Learned estimates of DFT results.

compound	functional	remark	electron barrier [eV]
V2H on a 4H-SiC(0001) substrate	ML-r²SCAN with HSE06 band edges	this method failed a lab check	0.82
CaSn3 on Si(111)	ML-r²SCAN with HSE06 band edges	this method failed a lab check	0.48
TaV2 on a ZnO(0001) substrate	ML-r²SCAN with HSE06 band edges	this method failed a lab check	-0.64
Sr on a β-Ga2O3(100) substrate	ML-r²SCAN with HSE06 band edges	this method failed a lab check	0.00